Values estimated by a neural network (not simulated directly).

NaMnRuF₆ (1 1 0) in P4₂nm by ML-r²SCAN → ionization energy 5.1 eV
Ra₅Ta₄O₁₅ (1 0 0) in Cmcm by ML-r²SCAN+rVV10 → ionization energy 4.6 eV
Na₂HfO₃ (1 1 0) in Cmcm by ML-r²SCAN+rVV10 → ionization energy 4.7 eV
RbFeS₂ (1 0 2) in Pbca by ML-r²SCAN → ionization energy 4.3 eV
PdS₂ (1 0 0) in P-1 by ML-r²SCAN → ionization energy 5.4 eV
K2TlYO4 in P2/m, (11-3) surface by ML-r²SCAN → ionization energy 4.2 eV
BeGa2GeAs4 in I-42m, (101) surface by ML-r²SCAN → ionization energy 5.1 eV
MnSi₃P₅ (0 0 1) in P1 by ML-r²SCAN → ionization energy 5.2 eV
Mg3TeO6 in Pna21, (320) surface by ML-r²SCAN+rVV10 → ionization energy 6.1 eV
SiAs₂O₇ (0 0 1) in P2₁ by ML-r²SCAN+rVV10 → ionization energy 9.1 eV
ZnBON (11-20) in P3m1 by ML-r²SCAN → ionization energy 5.7 eV
Sc3CrO6 in R-3, (01-12) surface by ML-r²SCAN → ionization energy 4.6 eV
Ca₂La₂O₅ (1 0 0) in C2/c by ML-r²SCAN → ionization energy 4.3 eV
Ga₇DyO₁₂ (1 1 0) in P-1 by ML-r²SCAN (remark: 4f levels left out) → ionization energy 6.9 eV
BaThV₂O₈ (10-10) in P-3m1 by ML-r²SCAN → ionization energy 7.7 eV
NaSr2YF8 in I4/mmm, (112) surface by ML-r²SCAN → ionization energy 8.4 eV
Zn₃BeSe₄ (0 1 1) in Pmn2₁ by ML-r²SCAN → ionization energy 6.0 eV
Bi5Al3Br12 in R-3c, (11-20) surface by ML-r²SCAN+rVV10 → ionization energy 6.1 eV
SrF₂ (3 3 1) in Fm-3m by ML-r²SCAN+rVV10 → ionization energy 7.6 eV
LiCaYS₃ (0 1 0) in C2/m by ML-r²SCAN+rVV10 → ionization energy 5.3 eV
MgZnB24C4 in Imm2, (100) surface by ML-r²SCAN → ionization energy 4.5 eV
AlGeAs (1 1 0) in Imm2 by ML-r²SCAN+rVV10 → ionization energy 5.2 eV
MgCaO₂ (1 1 2) in P-4m2 by ML-r²SCAN → ionization energy 4.5 eV
ScMgSbSe (1 0 0) in C2 by ML-r²SCAN+rVV10 → ionization energy 4.8 eV